Surrogate-model predictions

* orthorhombic CaAg(001)/tetragonal Y2BiO2(001) interface: ML-r²SCAN+rVV10 ideal work of separation (W_sep) 1.8 J m⁻²
* hexagonal Mg(0001)/cubic PbS(110) interface: ML-r²SCAN+rVV10 (remark: this method failed a lab check: work of separation) ideal work of separation (W_sep) 0.76 J m⁻²
* trigonal Ta2C(0001)/tetragonal TiAl(101) interface: ML-r²SCAN+rVV10 ideal work of separation (W_sep) 4.56 J m⁻²
* P63mc ZnO(11-20) on Cmc21 Rb2S3(010): ML-r²SCAN+rVV10 ideal work of separation (W_sep) 0.8 J m⁻²
* P213 CoSi(100) on Pnma TiB(001): ML-r²SCAN+rVV10 ideal work of separation (W_sep) 3.93 J m⁻²
* Co(0001) on LaGaO3(010) (orthorhombic perovskite structure): ML-r²SCAN+rVV10 (remark: this method failed a lab check: a work of adhesion's change between two substrates) separation work 1.98 J m⁻²
* hexagonal TaB2(10-11)/orthorhombic Ag2SeO4(011) interface: ML-r²SCAN+rVV10 (remark: this method failed a lab check: work of separation) ideal work of separation (W_sep) 1.36 J m⁻²
* rhombohedral Sb2Te2Se(0001)/tetragonal Ba2OTe(001) interface: ML-r²SCAN+rVV10 ideal work of separation (W_sep) 0.35 J m⁻²